Estimates, from a fitted model

For each compound: ML-estimated energy gap [eV]; ML-estimated mean atomic volume [Å³ per atom]; ML-estimated thermal conductivity κ [W/(cm K)]; ML-estimated melting point T_m [K]
Cu2Na2TeSe6: 1.20 24.4 0.0076 702
CdNaP: 1.07 21.6 0.024 1144
LuKSe2: 3.28 27.7 0.030 1741
Na1.95Cs0.05CuSbS3: 1.81 22.7 0.0066 815
Bi0.46As1.54Se2.7S0.3 [Pnma]: 1.21 25.3 0.0062 733
Cu3LiHf2O6: 3.47 12.88 0.031 1754
Ag3Tm4Tb3O12: 3.36 14.64 0.019 1933
Ta0.5Hf0.6N0.4O1.5: 1.78 11.41 0.048 2409